Approximate values from a learned model for known or invented materials.

With ML-r²SCAN+U, we obtain for Mg5Cr3O12Cl (space group Pm) an isochoric specific heat at 298 K of 0.77 J/(g K).
With ML-r²SCAN+U, we obtain for Mn3Fe2Mg3O12 (space group Ia-3d) an isochoric specific heat at 298 K of 0.69 J/(g K).
With ML-r2SCAN meta-GGA, we obtain for Ca2BiScO6 (space group R-3) an isochoric specific heat at 298 K of 0.47 J/(g K).
With ML-r2SCAN meta-GGA, we obtain for maleevite (BaSi2B2O8) an isochoric specific heat at 298 K of 0.55 J/(g K).
Calculations on Ca2RaO3 (space group Immm) with ML-r2SCAN meta-GGA yield an isochoric specific heat at 298 K of 0.37 J/(g K).
With ML-r2SCAN meta-GGA, we obtain for fluorite-type YbH2 an isochoric specific heat at 298 K of 0.22 J/(g K).
Calculations on Tm3Cu3Sb4 (space group I-43d) with ML-r2SCAN meta-GGA yield an isochoric specific heat at 298 K of 0.20 J/(g K).
Calculations on Ba2BeTe3 (space group Pnma) with ML-r²SCAN+rVV10 yield an isochoric specific heat at 298 K of 0.21 J/(g K).
With ML-r²SCAN+rVV10, we obtain for BaBe3Po2S2 (space group P21) an isochoric specific heat at 298 K of 0.26 J/(g K).
With ML-r2SCAN meta-GGA, we obtain for K6CaO4 (space group C2/c) an isochoric specific heat at 298 K of 0.75 J/(g K).
Calculations on CdMg2F8 (space group I422) with ML-r2SCAN meta-GGA yield an isochoric specific heat at 298 K of 0.74 J/(g K).
With ML-r2SCAN meta-GGA, we obtain for Li3Ga2AlSe6 (space group I-4) an isochoric specific heat at 298 K of 0.41 J/(g K).
Calculations on LiMg6Cu (space group I4/mmm) with ML-r2SCAN meta-GGA yield an isochoric specific heat at 298 K of 0.86 J/(g K).
Calculations on KTlO2 (space group R-3m) with ML-r2SCAN meta-GGA yield an isochoric specific heat at 298 K of 0.32 J/(g K).
Calculations on AlNbO4 (space group C2/m) with ML-r²SCAN+U yield an isochoric specific heat at 298 K of 0.56 J/(g K).
With ML-r²SCAN+rVV10, we obtain for Ba2MnTe3 (space group P32) an isochoric specific heat at 298 K of 0.21 J/(g K).
With ML-r2SCAN meta-GGA, we obtain for Bi3Ge5PoO15(BO3) (space group P1) an isochoric specific heat at 298 K of 0.34 J/(g K).
With ML-r²SCAN+U, we obtain for RbCrCl4 (space group P21/c) an isochoric specific heat at 298 K of 0.50 J/(g K).
Calculations on Bi2CaMnO6 (space group P-1) with ML-r²SCAN+U yield an isochoric specific heat at 298 K of 0.33 J/(g K).
With ML-r2SCAN meta-GGA, we obtain for GaPd2 (space group P63/mmc) an isochoric specific heat at 298 K of 0.25 J/(g K).
With ML-r2SCAN meta-GGA, we obtain for Sc3TiSb4 (space group Cmmm) an isochoric specific heat at 298 K of 0.28 J/(g K).
Calculations on CsNb5S8 (space group Cm) with ML-r2SCAN meta-GGA yield an isochoric specific heat at 298 K of 0.36 J/(g K).
Calculations on BF3 (space group P-3m1) with ML-r2SCAN meta-GGA yield an isochoric specific heat at 298 K of 0.95 J/(g K).
Calculations on Nd4MnOSe6 (space group P63mc) with ML-r2SCAN meta-GGA yield an isochoric specific heat at 298 K of 0.26 J/(g K).